crystal; symmetry; functional; plasma frequency ωp [eV]
V₃Nb₂Ru; P6₃/mmc, No. 194; ML-r²SCAN; 3.69
Ca₈RhPt₂; P2/m, No. 10; ML-r²SCAN; 2.53
Cr₃Rh₃Ir₂; Immm, No. 71; ML-r²SCAN; 4.54
Ca2RhAuN; P4/mmm; ML-r2SCAN+rVV10; 5.02